# Estimates from a network trained on simulations for possibly hypothetical materials

Ru$_{2}$PdPt [Cmmm, #65] by ML-DFT (r2SCAN) => unscreened Drude plasma energy 7.10 eV
Hf$_{4}$CAs$_{2}$N [P$\bar{3}$m1, #164] by ML-DFT (r2SCAN) => unscreened Drude plasma energy 3.89 eV
Sr$_{5}$Pd$_{2}$Sn [I4/mcm, #140] by ML-DFT (r2SCAN) => unscreened Drude plasma energy 1.88 eV
ZnB₃As₄ [#121] by ML-DFT (r2SCAN) => unscreened Drude plasma energy 3.47 eV
Y$_{5}$Hf$_{6}$Cu$_{3}$N$_{7}$ [P$\bar{3}$m1, #164] by ML-DFT (r2SCAN) => unscreened Drude plasma energy 2.81 eV
ScV$_{2}$B$_{6}$ [P6/mmm, #191] by ML-DFT (r2SCAN) => unscreened Drude plasma energy 4.02 eV
V$_{2}$CrFeIr$_{2}$Al$_{2}$ [P$\bar{4}$m2, #115] by ML-DFT (r2SCAN) => unscreened Drude plasma energy 2.33 eV
SrMgGaAl2 [Imm2] by ML-DFT (r2SCAN) => unscreened Drude plasma energy 4.23 eV
Ca3Zn2Fe4 [C2/m] by ML-DFT (r2SCAN) => unscreened Drude plasma energy 2.87 eV
La$_{2}$HfNi$_{3}$Ge$_{4}$ [P$\bar{4}$m2, #115] by ML-DFT (r2SCAN) => unscreened Drude plasma energy 3.17 eV
ordered Y$_{3}$Al$_{2.5}$Ga$_{2.5}$Ge$_{6}$ [I$\bar{4}$m2, #119] by ML-DFT (r2SCAN) => unscreened Drude plasma energy 3.29 eV
Y$_{7}$Au$_{3}$N$_{2}$ [Cmmm, #65] by ML-DFT (r2SCAN) => unscreened Drude plasma energy 2.68 eV
MnCr$_{2}$Fe$_{14}$Mo$_{14}$Au [I4/mmm, #139] by ML-DFT (r2SCAN) => unscreened Drude plasma energy 3.09 eV
Mg$_{3}$Pd$_{8}$Au [R3m, #160] by ML-DFT (r2SCAN) => unscreened Drude plasma energy 4.42 eV
Ti$_{2}$VGa [Cmcm, #63] by ML-DFT (r2SCAN) => unscreened Drude plasma energy 2.31 eV
Zn2PtSi [Fmmm] by ML-DFT (r2SCAN) => unscreened Drude plasma energy 4.85 eV